Estimates for ideal, clean interfaces

formula; functional; interface separation energy [J/m²]
InAs(100)/Na3OCl(100) junction; ML-estimated r2SCAN+rVV10; 1.41